Estimates, from a fitted model

For each compound: ML-estimated bandgap [eV]; ML-estimated Debye temperature θ_D [K]; ML-estimated enthalpy of formation from the elements [eV atom⁻¹]
Al<sub>0.05</sub>Ga<sub>0.95</sub>Sb: 0.78, 270, -0.22
K2CoO2: 2.34, 270, -1.4
Na<sub>3</sub>RbS<sub>2</sub>: 3.07, 290, -1.3
Cs<sub>2</sub>VCuS<sub>4</sub>: 1.80, 180, -1.1
BaFe2Se0.19S2.81: 0.20, 250, -1.2
CsHf1.23W0.77O6: 3.52, 320, -2.9
In<sub>10</sub>Ag<sub>3</sub>BiSe<sub>18</sub>: 1.13, 180, -0.53
Pt0.43Cu0.57O: 1.26, 310, -0.68
VAg(BrO4)2: 2.20, 250, -0.49
Gd<sub>2</sub>Mo<sub>0.5</sub>W<sub>0.5</sub>O<sub>6</sub>: 3.48, 370, -3.1
tetragonal Tl<sub>2</sub>MoBr<sub>6</sub> [P4/mnc]: 1.57, 120, -0.8
RbAl<sub>3</sub>P<sub>2</sub>O<sub>10</sub>: 7.67, 550, -3.1
Sc<sub>0.99</sub>S<sub>0.01</sub>VCa<sub>0.05</sub>O<sub>2</sub>: 1.40, 570, -3.0
Be<sub>3</sub>Na<sub>2</sub>CrO<sub>7</sub>: 2.47, 510, -2.4
ZnSc2S3.32Se0.68: 1.90, 340, -1.8
Ge<sub>0.8</sub>Si<sub>0.2</sub>O<sub>2</sub>: 5.52, 420, -2.2
PbBr<sub>1.96</sub>Mg<sub>0.04</sub>: 3.67, 110, -1.0
La<sub>5</sub>P<sub>2</sub>Br<sub>3</sub>O<sub>9</sub>: 4.78, 300, -3.2
Rb2In3CuS6: 2.03, 220, -1.0
tetragonal Pt<sub>0.99</sub>Zn<sub>0.01</sub>S [P4<sub>2</sub>/mmc]: 1.05, 230, -0.42
Sr<sub>3</sub>S<sub>3</sub>ClO<sub>8</sub>: 5.40, 330, -2.4
rhombohedral Cs<sub>0.99</sub>Na<sub>0.01</sub>IO<sub>3</sub> [R3m]: 4.18, 180, -1.1
Li<sub>3</sub>YSb<sub>2</sub>: 0.57, 320, -0.9
SbCeS<sub>3</sub>: 1.31, 250, -1.4